compound & space group & method & remark & result \\
\hline
amorphous HfAlO$_{x}$N$_{y}$ (Hf:Al = 97:3, O:N = 50:50) & - & ML-r²SCAN with HSE06's shift & a learned potential made the glass; this method failed a lab check & estimated Tauc gap energy E$_{T}$ 3.2 eV \\
Li$_{4}$Hf$_{6}$Ti$_{3}$Ag$_{9}$Rh$_{2}$ & R32 & ML-DFT (r2SCAN) & - & formation enthalpy -0.2 eV atom⁻¹ \\